Estimates, from a fitted model

For each compound: ML-estimated formation enthalpy [eV/atom]; ML-estimated shear modulus [GPa]; ML-estimated Debye temperature [K]; ML-estimated melting point [K]
Fe₂Al₂NO₇: -2.19 61 565 1501
Nb₇CaS₉: -1.26 57 352 1852
OsMnO₄: -1.47 64 410 1411
CCa₂N₂: -0.91 30 434 1439
AsTaO: -1.59 80 349 1850
Y1.08Ga0.92O3: -3.19 76 526 2210
Bi4CO4: -0.91 20 181 908
Hf₂Sb (P4/nmm, tetragonal): -0.64 46 213 2298